Estimates from a network trained on simulations for real and hypothetical materials (not first-principles results).

When amorphous Si69Sr23Al8 oxide is calculated with ML-DFT-HSE06 (remark: a learned potential made the glass), the predicted E_gap (incl. tail states) is 5.46 eV.

When ZnSe/InAs0.1875P0.8125 on In0.375Al0.625As(001) is calculated with ML-HSE06+SOC (remark: this method failed a lab check), the E_c(InAs0.1875P0.8125) - E_c(ZnSe) is -0.38 eV.

We ran ML-DFT-r2SCAN on the (001) surface of Ba5Zr2N6 (P-1) and found that its ionization energy is 1.68 eV.

We ran ML-r2SCAN+rVV10 on ordered Zn0.5Cd0.5Se (No. 211) and found that its E_form is -0.73 eV/atom.

When β-AlIn0.25Ga0.75O3/β-AlIn0.5Ga0.5O3 grown on β-Al0.5Ga1.5O3(001) is calculated with an ML model of a dielectric-dependent hybrid+SOC (remark: this method failed a lab check), the E_c(β-AlIn0.5Ga0.5O3) - E_c(β-AlIn0.25Ga0.75O3) is -0.44 eV.

We ran ML-r2SCAN with HSE06 band edges on the PtSn4/4H-SiC(000-1) metal-semiconductor junction (remark: this method failed a lab check) and found that its n-type Schottky barrier height is 2.28 eV.

We ran ML-HSE06 on a learned potential's paths on K vacancy migration in francium potassium iodide (Fr2KI3) (No. 164) (ion charge: 1, path: the easiest) and found that its migration energy ΔE_m is 0.63 eV.

We ran ML-DFT-r2SCAN on the (221) surface of Mg3Be2Te5 (C2) and found that its γ_surf is 0.38 J/m^2.

We ran ML-HSE06+SOC on AlAsP (P content 37.5%)/InGaP (In content 6.25%) grown on In0.4375Ga0.5625P(001) (remark: this method failed a lab check) and found that its E_c(In0.0625Ga0.9375P) - E_c(AlAs0.625P0.375) is 0.16 eV.

We ran ML-r2SCAN+rVV10 on Si0.56B0.29Al0.15Ox glass (remark: a learned potential made the glass) and found that its E_form is -2.86 eV/atom.

We ran ML-HSE06+SOC on AlP/SiGe (Ge content 53.125%) grown on Si0.5Ge0.5(001) (remark: this method failed a lab check) and found that its E_c(Si0.46875Ge0.53125) - E_c(AlP) is 0.32 eV.

We ran ML-r2SCAN+rVV10 on CsGa(WO4)2 (P-3) and found that its incompressibility is 27.5 GPa.

We ran ML-r2SCAN with HSE06 band edges on the TiPt8/ZnO(10-10) metal-semiconductor junction (remark: this method failed a lab check) and found that its n-type Schottky barrier height is -0.03 eV.

When the (11-24) intermetallic SrMgCu4 surface (No. 191) is calculated with ML-DFT-r2SCAN, the vacuum work function is 3.26 eV.

When NaGd4OsRuCl9 (No. 15) is calculated with ML-DFT-HSE06, the electronic part of the relative permittivity (ε_el) is 4.81.

We ran ML-r2SCAN+rVV10 on Zr8PoO8Se7 (No. 146) and found that its incompressibility is 100 GPa.